Machine-learning estimates, not calculations

TiAl (110)/CrB (111) interface by surrogate r2SCAN+rVV10 -> work of separation per unit area 4.02 J m⁻²